# Neural-network predictions for real and hypothetical materials

[ML-r2SCAN] BeCo2O4 [I-42d]: net moment = 0.00 μB/atom
[ML-r2SCAN+rVV10] PrHfMnMoSe2N5 [Fm-3m] (remark: 4f moments left out): net moment = 0.00 μB/atom